Estimates, from a fitted model

For each compound: ML-estimated formation enthalpy [eV/atom]; ML-estimated bulk modulus B [GPa]; ML-estimated volume per atom [Å³]
CuSb4 (space group Cmcm): 0.01 52 27.0
Cd$_{2}$HfTiO$_{6}$: -2.66 162 11.98
Gd$_{5}$Cl$_{3}$: -1.53 45.3 27.7
Br$_{2}$O$_{5}$ (dibromine pentoxide): 0.03 17.1 15.94
YBrO: -3.31 42.9 20.2
Tl$_{2}$S$_{3}$ (thallium(III) sulfide): -0.24 23.9 25.8
SrFeLi$_{2}$: 0.09 19.2 25.5
AsO$_{3}$ (space group P2$_{1}$/c): -1.15 45.2 13.14
SrMoN$_{2}$ (space group P6$_{3}$/mmc): -0.93 197 12.60
Co$_{0.9}$Ir$_{0.1}$B$_{0.91}$: -0.32 297 8.22
Sc$_{2}$B: -0.52 90 17.32
Rb$_{2}$SrMo$_{2}$O$_{8}$: -2.41 34.5 17.98
GdAu5: -0.39 124 19.26
LiO$_{2}$N: -1.00 25.7 11.09
CaTiCr$_{3}$Cd$_{3}$O$_{15}$: -2.00 75 14.15
K3SrH5: -0.39 18.5 20.8
BF$_{6}$K$_{3}$ (space group C2/c): -3.16 29.7 15.48
NdSiRhO$_{5}$: -2.72 149 12.03
V$_{5}$O: -0.69 196 12.47
K$_{2}$Ti$_{3}$O$_{7}$: -3.06 98 13.65
Pr$_{3}$EuO: -1.37 49.4 28.0
CsTl$_{3}$: -0.18 16.9 36.5
Zn(BiS$_{2}$)$_{2}$: -0.50 36.8 24.5
Nb$_{2}$NiS$_{6}$: -0.92 54 18.46